At the ML-r²SCAN level, the Sr-Ag compound SrAg<sub>2</sub> (Imma, orthorhombic) shows a reflectance (550 nm) of 66.9 %.

According to ML-r²SCAN, the Ti-V-Ru-Ga compound TiVRuGa (F-43m, cubic) has a reflectance (550 nm) of 53.5 %.

At the ML-r²SCAN level, Ag<sub>2</sub>In<sub>8</sub>Ge<sub>3</sub> (silver indium germanide) (P31m, trigonal) shows a reflectance (550 nm) of 77.6 %.

At the ML-r²SCAN level, Sr2YPdAu (P2/m) shows a reflectance (550 nm) of 54.6 %.

According to ML-r²SCAN, the Ti-Al-Ga-Co compound Ti<sub>3</sub>Al<sub>2</sub>Ga<sub>2</sub>Co<sub>3</sub> (Fm-3m, cubic) has a reflectance (550 nm) of 53.6 %.

At the ML-r²SCAN+rVV10 level, the Tl-Ba-Bi compound TlBa<sub>2</sub>Bi<sub>2</sub> (P-3m1, trigonal) shows a reflectance (550 nm) of 40.4 %.

According to ML-r²SCAN, PbSnSe<sub>2</sub>F (P4/nmm, tetragonal) has a reflectance (550 nm) of 36.1 %.

According to ML-r²SCAN, the Sc-Ir-Ga compound Sc<sub>3</sub>Ir<sub>2</sub>Ga<sub>9</sub> (Immm, orthorhombic) has a reflectance (550 nm) of 54.7 %.

According to ML-r²SCAN, Ni3SiBi2 (P63/mmc) has a reflectance (550 nm) of 55.6 %.

According to ML-r²SCAN, HfSc<sub>2</sub>ZrN<sub>4</sub> (hafnium scandium zirconium nitride) (R3m, rhombohedral) has a reflectance (550 nm) of 54.1 %.

At the ML-r²SCAN level, the La-Sc-Ru compound La<sub>2</sub>ScRu<sub>3</sub> (Cmmm, orthorhombic) shows a reflectance (550 nm) of 49.2 %.

According to ML-r²SCAN, Ba<sub>4</sub>ZnSi<sub>3</sub> (barium zinc silicide) (Pmm2, orthorhombic) has a reflectance (550 nm) of 40.2 %.

According to ML-r²SCAN+rVV10, Ca<sub>3</sub>LaSe<sub>4</sub> (calcium lanthanum selenide) (Cmmm, orthorhombic) has a reflectance (550 nm) of 10.6 %.

According to ML-r²SCAN, the Y-In-Ag compound Y<sub>2</sub>InAg (P4/mmm, tetragonal) has a reflectance (550 nm) of 51.8 %.

At the ML-r²SCAN level, Ca2GaIn (P21/m) shows a reflectance (550 nm) of 58.6 %.

According to ML-r²SCAN, the Y-Pd-Pt compound Y<sub>7</sub>Pd<sub>2</sub>Pt<sub>2</sub> (Imm2, orthorhombic) has a reflectance (550 nm) of 51.2 %.